{"formula": "In₃Te₄I", "sg": "C2", "xc": "ML-HSE", "estimated Eg [eV]": 1.7}